# A fitted model's guesses for materials that may not exist

(001) Hg4Ag5Sb8Cl5 surface (#12), from the bulk band edges | ML-DFT-HSE06 | ionisation energy: 6.0 eV
(331) InAuPdSc surface (#216) | ML-RPBE | RPBE ΔE_ads(*C): 2.9 eV